FeGe2SbMoO11 (space group R3c) was studied in ML-r2SCAN+U and HSE06, where its size of hydrostatic d equals 0.4 pC/N.

CdMg$_2$Se$_3$ (space group No. 9) was studied in ML-r2SCAN+rVV10 and r2SCAN, where its size of hydrostatic d equals 0.1 pC/N.

Lu$_3$Gd$_5$O$_{12}$ (space group No. 24) was studied in ML-r2SCAN and HSE06, where its size of hydrostatic d equals 0.0 pC/N.

Al$_2$Te$_2$S (space group No. 44) was studied in ML-r2SCAN+rVV10 and r2SCAN, where its size of hydrostatic d equals 2.6 pC/N.

KBAsO$_4$F (space group No. 120) was studied in ML-r²SCAN, where its size of hydrostatic d equals 0.0 pC/N.

Within ML-r²SCAN, Ga$_2$SiO (space group No. 122) is found to have a size of hydrostatic d of 0.7 pC/N.

Within ML-r²SCAN, C4H4O2 (space group P1) is found to have a size of hydrostatic d of 7.2 pC/N.

C16H16FNO3 (space group P21) was studied in ML-r2SCAN+rVV10 and HSE06, where its size of hydrostatic d equals 1.9 pC/N.

K$_3$SbO$_4$ (space group No. 173) was studied in ML-r²SCAN, where its size of hydrostatic d equals 4.4 pC/N.

Within ML-r2SCAN+rVV10 and HSE06, K6BeTe4 (space group P63mc) is found to have a size of hydrostatic d of 11.3 pC/N.

Within ML-r²SCAN, Ta$_2$Ba$_2$O$_7$ (space group No. 36) is found to have a size of hydrostatic d of 13.4 pC/N.

SnMgS$_2$ (space group No. 160) was studied in ML-r²SCAN, where its size of hydrostatic d equals 22.3 pC/N.

Ti$_2$BiNaO$_6$ (space group No. 26) was studied in ML-r²SCAN, where its size of hydrostatic d equals 32.5 pC/N.

Within ML-r2SCAN and HSE06, La15YO24 (space group C2) is found to have a size of hydrostatic d of 0.2 pC/N.

Within ML-r2SCAN+rVV10 and r2SCAN, GeS (space group No. 36) is found to have a size of hydrostatic d of 20.8 pC/N.

Within ML-r²SCAN, Ta$_2$Sr$_3$Na$_2$O$_9$ (space group No. 155) is found to have a size of hydrostatic d of 0.1 pC/N.

Within ML-r²SCAN, Ca2Sc3AlVN7 (space group Cm) is found to have a size of hydrostatic d of 8.1 pC/N.

Within ML-r²SCAN, Ga$_2$CdSe$_4$ (space group No. 82) is found to have a size of hydrostatic d of 0.0 pC/N.

Na$_2$B$_{10}$H$_{10}$ (space group No. 181) was studied in ML-r²SCAN, where its size of hydrostatic d equals 0.0 pC/N.

Within ML-r²SCAN, Mg$_2$SeTe (space group No. 122) is found to have a size of hydrostatic d of 0.0 pC/N.

Within ML-r2SCAN+rVV10 and r2SCAN, BaVIn2Ag3Te4S4 (space group Cmm2) is found to have a size of hydrostatic d of 3.3 pC/N.

Ca2Nb2O7 (space group Cmc21) was studied in ML-r²SCAN, where its size of hydrostatic d equals 4.5 pC/N.

Within ML-r2SCAN+rVV10 and r2SCAN, HgZn$_3$BeMg$_3$S$_8$ (space group No. 5) is found to have a size of hydrostatic d of 0.2 pC/N.

BeSnP2 (space group I-42d) was studied in ML-r²SCAN, where its size of hydrostatic d equals 0.1 pC/N.

Na$_3$Ta$_3$O$_{12}$B$_2$ (space group No. 157) was studied in ML-r²SCAN, where its size of hydrostatic d equals 8.7 pC/N.

Cs$_2$SrGeSe$_4$ (space group No. 40) was studied in ML-r²SCAN, where its size of hydrostatic d equals 1.3 pC/N.

GaCd$_2$AsS$_2$ (space group No. 156) was studied in ML-r2SCAN+rVV10 and r2SCAN, where its size of hydrostatic d equals 0.5 pC/N.

AlSb (space group No. 1) was studied in ML-r²SCAN, where its size of hydrostatic d equals 0.5 pC/N.

Within ML-r²SCAN, PtTbSb (space group No. 216) is found to have a size of hydrostatic d of 0.0 pC/N.

Within ML-r2SCAN+rVV10 and r2SCAN, Na2InScSe4 (space group I-4) is found to have a size of hydrostatic d of 0.2 pC/N.

ZrCaSi$_2$O$_7$ (space group No. 5) was studied in ML-r²SCAN, where its size of hydrostatic d equals 0.9 pC/N.

Be$_3$ZnO$_4$ (space group No. 215) was studied in ML-r²SCAN, where its size of hydrostatic d equals 0.0 pC/N.